Learned estimates of DFT results for real and hypothetical materials

Mg3Zr/HfSiO4; ML-r2SCAN meta-GGA (remark: a learned potential made the glass; this method failed a lab check); EWF: 3.66 eV